Neural-network predictions for real and hypothetical materials.

Compound	Symmetry	System	Method	E$_{surf}$ [J/m^2]
tetragonal Au$_{4}$Ta$_{11}$(001) slab	P4$_{2}$/mnm	-	ML-DFT (r2SCAN)	2.45
olivine GeMgMnO$_{4}$(111) slab	-	-	ML-r2SCAN+U+rVV10	1.38
La3GeC	Pm-3m	(100) surface	ML-r2SCAN+rVV10	0.81
orthorhombic Bi$_{2}$Ho$_{6}$Pt$_{4}$S(010) slab	Amm2	-	ML-r2SCAN+D4	1.02
TiMg9Pd2	I41/amd	(110) surface	ML-DFT (r2SCAN)	1.00
monoclinic Ca$_{2}$MgSb$_{2}$(210) slab	P2$_{1}$/c	-	ML-r2SCAN+rVV10	0.67
hexagonal Ac$_{2}$Ca$_{12}$CuIn$_{3}$Ir$_{2}$(10$\bar{1}$0) slab	P6$_{3}$/mmc	-	ML-DFT (r2SCAN)	0.60
tetragonal BCoDy(101) slab	P4/nmm	-	ML-DFT (LDA)	2.02